compound	space group	system	theory	remark	result
V3Sb on diamond(111)	-	-	ML-r2SCAN with HSE06 band edges	this method failed a lab check	Schottky barrier to the conduction band 3.9 eV
In8Ir4Pt13Au9	P4/mmm	-	ML-r2SCAN	-	shear elastic modulus 49 GPa
PbOsSe	Pmn21	-	ML-r2SCAN	-	E_f 0.0 eV per atom
Ba4Sr3LaScO10	Pnma	-	ML-r2SCAN	-	r2SCAN electronic dielectric constant 3.9
Zr6FeSe2	P-62m	-	ML-r2SCAN	-	plasma frequency 2.8 eV
Ir2Sr3Ge3	Cmcm	(010) facet	ML-r2SCAN+rVV10	-	electron work function 2.3 eV
Na2InCu5SiS9	I41/amd	(105) facet	ML-r2SCAN	-	surface formation energy 0.4 J m-2
Y2Pt4Ga3Al	P-4m2	(112) surface	ML-r2SCAN	-	surface formation energy 1.3 J m-2
amorphous SiO2/HfO2 stack with an oxide layer whose cations are 75% rubidium and 25% scandium	-	-	ML-r2SCAN	a learned potential made the glass; this method failed a lab check; the HfO2 is largely crystalline	threshold voltage shift ΔVth -1.67 V
BaRh2Sn2	I4/mmm	-	ML-r2SCAN	-	plasma frequency 3.5 eV
CoAl (110)/PbF2 (111) (fluorite structure)	-	-	ML-r2SCAN+rVV10 with HSE06 band edges	-	Schottky barrier to the conduction band 2.2 eV
a-Hf0.9P0.1O2.05 gate dielectric on Ge7Sn	-	-	ML-r2SCAN with hybrid band edges	a learned potential made the glass; this method failed a lab check	conduction-edge offset (insulator minus the semiconductor) 3.3 eV